Machine-learning estimates (not calculations)

Crystal	Symmetry	Method	Mean linear thermal expansion at 300 K [ppm/K]
K5Yb2Ho3C10O30	P212121	ML-r²SCAN	11.3